Estimates, from a fitted model

# ML-estimated volume per atom [Å³/atom]; ML-estimated formation enthalpy per atom [eV/at.]; ML-estimated Debye characteristic temperature [K]
CdSe5S 26.6, -0.17, 167
PtTiNiO5 10.66, -1.79, 450
NaLiGa 20.8, -0.15, 287
Sn0.8Sr0.2F2 17.18, -2.70, 210
Na2ZnGe4Bi6O19 14.59, -1.62, 297
Cr2Se9Br6 28.1, -0.40, 149
Y3Ga2 25.9, -0.64, 271
Rb2CuF4 17.23, -2.57, 251